About these data: all values are estimated by a machine-learned model of the named method and are neither calculated nor measured. Some random noise has been added.

For an overlayer of Sn(100) on RuSi(110) with an amount of aluminum equivalent to 1/3 ML at the buried interface (remark: this method has passed no lab check, and failed one on pairs that react), we find the ML-predicted r²SCAN+rVV10 relaxed separation work (lower of the values for leaving the impurity on the film or on the substrate) to be 1.81 J/m².
ML-predicted r²SCAN | the V(110)/NaF(001) interface after the addition of sulfur at 9.6 atoms per nm² (remark: not checked against measurements) | relaxed interfacial work of separation | about 0.2 J/m²
For the TiN(001)/Zr-terminated ZrB2(0001) stack with an amount of titanium equivalent to 0.32 ML between the layers (remark: not checked against measurements), ML-predicted r²SCAN gives the work of separation (relaxed, with the impurity staying on whichever surface gives the lower energy) as about 2.26 J/m².
Our ML-predicted r²SCAN estimate of the relaxed separation energy per unit area for the Ir(111)/baddeleyite-type ZrO2(001) boundary decorated with 1.1e15 atoms/cm² of hydrogen (remark: not checked against measurements) is 0.4 J/m².
The relaxed adhesion energy (work per area to split the interface, minimized over which surface keeps the impurity) obtained with ML-predicted r²SCAN for the interface between Pd(111) and TiN(110) containing a sheet density of 4.5e14 chlorine atoms per cm² (remark: not checked against measurements) is 0.4 J/m².
If ML-predicted r²SCAN is used for Cr(110) deposited over oxygen at 9.7 atoms per nm² on NbB(111) (remark: not checked against measurements), the resulting relaxed film-substrate work of separation is 2.1 J/m².
Density functional theory with ML-predicted r²SCAN+rVV10 puts the relaxed separation energy per unit area for Pd(111) in contact with α-cristobalite-type SiO2(101) across an interface containing oxygen at 11.0 atoms per nm² (remark: this method failed a lab check: a work of adhesion's change between two substrates) at 0.3 J/m².
ML-predicted r²SCAN | an overlayer of Ag(111) on YB6(111) with 6.9e14 atoms/cm² of sulfur at the buried interface (remark: not checked against measurements) | work of separation (relaxed separated slabs minus the joined interface, per unit area, with the impurity on its preferred side) | 0.2 J/m²
The relaxed separation work that ML-predicted r²SCAN assigns to Cd(0001) bonded to Mo-terminated SrMoO3(001) with 7.4 atoms of sulfur per square nanometre in between (remark: not checked against measurements) is 1.1 J/m².
With exchange and correlation described by ML-predicted r²SCAN, the relaxed interfacial work of separation for Sb(0001) in contact with NiSi(011) across an interface containing 10.1 atoms of sulfur per square nanometre (remark: not checked against measurements) is 0.23 J/m².
This section concerns CoSi(001) covered first with carbon at an areal density of 9.4 nm^-2 and then with Sb(0001) (remark: this method has passed no lab check, and failed one on pairs that react), whose work of separation (relaxed separated slabs minus the joined interface, per unit area, with the impurity on its preferred side) in ML-predicted r²SCAN+rVV10 is 0.7 J/m².
ML-predicted r²SCAN predicts the relaxed work of separation (cost per unit area of detaching the film, with the impurity on the more favourable face) for an interface holding sulfur at a dose of 6.9e14 cm^-2 between Ni(111) and SrMoO4(001) (remark: not checked against measurements) to be 0.0 J/m².
Using ML-predicted r²SCAN+rVV10, we find that the work of separation (relaxed, with the impurity staying on whichever surface gives the lower energy) for the Ni(111)-on-baddeleyite-type HfO2(001) interface carrying 1.1e15 atoms/cm² of oxygen (remark: this method failed a lab check: a work of adhesion's change between two substrates) is 0.5 J/m².
For a system consisting of the W(110)/HfN(110) interface after the addition of 4.6e14 atoms/cm² of sulfur (remark: not checked against measurements), the ML-predicted r²SCAN relaxed separation work (lower of the values for leaving the impurity on the film or on the substrate) is 1.8 J/m².
In ML-predicted r²SCAN, the relaxed work of separation (cost per unit area of detaching the film, with the impurity on the more favourable face) associated with the Rh(001)/bixbyite-type In2O3(110) interface after the addition of 7.6e14 chlorine atoms per square centimetre (remark: not checked against measurements) is 0.1 J/m².
With ML-predicted r²SCAN, the relaxed interfacial work of separation for In(101) bonded to YF3(111) with fluorine at 2.5 atoms per nm² in between (remark: not checked against measurements) is about 0.6 J/m².
The ML-predicted r²SCAN+rVV10 value of the relaxed separation energy per unit area for Mo(110) bonded to quartz-type SiO2(0001) with 8.5e14 chromium atoms per square centimetre in between (remark: this method failed a lab check: a work of adhesion's change between two substrates) is 0.5 J/m².
ML-predicted r²SCAN predicts the interfacial work of separation for a layer of Co(0001) on a substrate of Al-terminated V2AlC(0001) with an amount of nitrogen equivalent to 0.33 ML sandwiched between them (remark: not checked against measurements) to be 3.3 J/m².
